Rough figures, taken from calculations and perturbed at random.

Question: For the Si_B–Si_B center in c-BN, what is the double donor level (2+/1+) below E_c in approximate HSE? Answer: 1.66 eV.
The table lists the approximate HSE binding energy E_b (C_Ga•• + Sc_Ga× -> (C_Ga-Sc_Ga)••, energy released on pairing) for C on Ga's site next to Sc on Ga's site in wurtzite GaN (P63mc) as 0.22 eV.
Applied to GaAs0.875Sb0.125/In0.25Al0.75P0.9375Sb0.0625, coherently strained to (110)-oriented GaAs, approximate HSE06+SOC gives the ΔE_v (GaAs0.875Sb0.125 relative to In0.25Al0.75P0.9375Sb0.0625) as 0.84 eV.
If you need the lowest energy found at a separation of 5.08 Å relative to the nearest-neighbor pair (charge state +2) for the Si_In–Ge_In center in bixbyite In2O3, approximate r²SCAN gives 0.61 eV.
For In0.25Al0.75N/Al0.3125Ga0.6875N, coherently strained to (0001)-oriented GaN (remark: this method failed a lab check: barrier for holes), the ΔE_v (In0.25Al0.75N relative to Al0.3125Ga0.6875N) at the approximate HSE06+SOC level of theory is about -0.17 eV.
The short answer is that the approximate HSE triple acceptor level (2-/3-) below E_c for the V_B–Be_B center in cubic BAs (No. 216) is about 0.62 eV.
Checked the approximate r2SCAN+rVV10 with HSE06 band edges ΔE_c (MgSe2 relative to YNiBi) for Pa-3 MgSe2(100) deposited on F-43m YNiBi(100) and got about 1.26 eV.
Approximate r2SCAN+rVV10 puts the work of separation for R-3m CdCN2(11-20)/Fm-3m Na2S(110) at 0.6 J m⁻².
Within approximate r2SCAN+rVV10 with HSE06 band edges, the hole Schottky barrier for the Ti3C2Cl2–monolayer MoSSe (S side down) interface (remark: this method failed a lab check: a barrier's change between two contacts, against spectra) comes to about 1.58 eV.
Density functional theory with approximate r2SCAN+rVV10 with HSE06 band edges puts the electron Schottky barrier for monolayer ZrSe2 on Ir(100) (remark: the sheet didn't stay whole; this method failed a lab check: a barrier's change between two contacts, against spectra) at 1.09 eV.
Note on B migration by the interstitial mechanism in TiN (Fm-3m, rock-salt): E_mig for 3D diffusion with approximate r²SCAN is 0.5 eV.
The short answer is that the approximate HSE binding energy E_b (neutral pair from neutral constituents, energy released on pairing) for the Mg_Si–Hf_Si center in α-quartz SiO2 (remark: the host may rearrange around Hf_Si–Mg_Si(0); the host may rearrange around Mg_Si(0)) is 2.3 eV.
Property: energy change on moving the impurity from the main interface site to the Si site in the bulk of Si0.75Ge0.25; system: Si0.75Ge0.25 on (110) Si with Mg substitution for either Ge or Si at the interface (1.19×10¹⁴ cm⁻²) (remark: another sort of site lies lower; the alloy is an ordered stand-in); approximate r²SCAN value: -0.07 eV.
The entry for the W(110)–monolayer BiOBr interface records the approximate r2SCAN+rVV10 work of separation without relaxation as 0.5 J m⁻².
